Calculated results with some random noise added

| Compound | Symmetry | Case | Functional | Result |
|---|---|---|---|---|
| HfZrO4 | Pc | Y_Zr-H_i complex, an ordered alloy | approximate HSE06 | +1/0 thermodynamic level (from VBM) 0.59 eV |
| α-quartz SiO2 | - | Al at a Si site next to Zr in place of one Si atom | approximate HSE06 | ε(0/-1) − E_V 1.87 eV |